Compound  Space group  System  Functional  Remark  Result
AuCs<sub>2</sub>PO<sub>4</sub>  Cc  -  ML-DFT-r2SCAN  without LO-TO splitting  top optical phonon 1097 cm⁻¹
HfPt3 on SiGe(110)  -  -  ML-DFT-r2SCAN  -  interface energy 0.72 J/m²
SnRb<sub>2</sub>Ge<sub>3</sub>O<sub>9</sub>  Pc  neutral Rb vacancy defect (VRb), Rb-rich growth conditions  ML-DFT-r2SCAN  -  defect formation energy 5.57 eV
Hf<sub>2</sub>Ga<sub>2</sub>SiAg<sub>2</sub>O<sub>10</sub>  Pmmm  -  ML-DFT-r2SCAN  -  electronic permittivity 3.93